* trigonal Sn₃In₂Zn₂MgLa (P3̄m1): ML-r²SCAN interband ε2 (0.5 eV) 93
* Hf2Ni2AgIr2Au (F-43m): ML-r²SCAN interband ε2 (0.5 eV) 101
* Y2PdSi3 (Cm): ML-r²SCAN interband ε2 (0.5 eV) 58
* monoclinic W₈V₃ (C2/m): ML-r²SCAN interband ε2 (0.5 eV) 47
* monoclinic Cr₂Ti₃V₄ (C2/m): ML-r²SCAN interband ε2 (0.5 eV) 102
* monoclinic Pd₅Zr₂Ge₅ (C2/m): ML-r²SCAN interband ε2 (0.5 eV) 64
* hexagonal In₆Au₄Ba (P6̄m2): ML-r²SCAN interband ε2 (0.5 eV) 123
* FeCo12CuNi3Pt15 (P4/mmm): ML-r²SCAN interband ε2 (0.5 eV) 75
* tetragonal Co₉ThSi₂ (I4₁/amd): ML-r²SCAN interband ε2 (0.5 eV) 98
* CoAg2 (P-62m): ML-r²SCAN interband ε2 (0.5 eV) 68
* triclinic CuBe₆Se (P1̄): ML-r²SCAN interband ε2 (0.5 eV) 28.1
* tetragonal Rh₅MgPt₂B₂ (P4/mbm): ML-r²SCAN interband ε2 (0.5 eV) 109
* orthorhombic Rh₂Ni₂CuInAl₆Zr₆ (Pmn2₁): ML-r²SCAN interband ε2 (0.5 eV) 40.4
* ScAlTl17Pd5 (I4mm): ML-r²SCAN interband ε2 (0.5 eV) 124
* cubic Y₃HgS₄ (Pm3̄m): ML-r2SCAN+rVV10 interband ε2 (0.5 eV) 8.4
* BaMg3Sn2 (C2/m): ML-r²SCAN interband ε2 (0.5 eV) 22.0